crystal  space group  method  ω_p,max [eV]
Bi2UTe  R-3m, no. 166  ML-r²SCAN+rVV10  4.47